Estimates, from a fitted model

For each compound: ML-estimated enthalpy of formation [eV per atom]; ML-estimated volume per atom [Å³/atom]
CaCd2 -0.32 26
In0.8Sb0.2 -0.04 28
RbBrO2F2 (Pca21) -1.15 18.6
RbTi2CoBiF10 -3.02 15.2
Ge4Ir3 -0.32 16.0
CsSe -1.15 44
CeSn2 (P6/mmm) -0.67 28
Ni0.3629Co0.0191Fe2.608O4 -1.66 10.3